Machine-learning estimates, not calculations

formula  theory  remark  interfacial work of separation [J m⁻²]
ZnS(110) (F-43m)/NaCl(110) (Fm-3m)  estimated r²SCAN+rVV10  -  0.76
Ta(110) (Im-3m)/PdGa(100) (P213)  estimated r²SCAN+rVV10  -  3.67
HfB12(111) (Fm-3m)/PrMg2(111) (Fd-3m)  estimated r²SCAN+rVV10  -  3.87
Mo2N(001) (I41/amd)/SrS(100) (Fm-3m)  estimated r²SCAN+rVV10  this method failed a lab check: work of separation  1.05
R-3m Ti8C5(01-12) on Fm-3m TbAs(100)  estimated r²SCAN+rVV10  -  2.32
Pd3Sn(100) (Pm-3m)/LaInO3(100) (Pnma)  estimated r²SCAN+rVV10  this method failed a lab check: work of separation  1.6
W(110) (Im-3m)/CoAl(110) (Pm-3m)  estimated r²SCAN+rVV10  -  5.17
PdHg(101) (P4/mmm)/CaUO4(01-12) (R-3m)  estimated r²SCAN+rVV10  this method failed a lab check: work of separation  0.61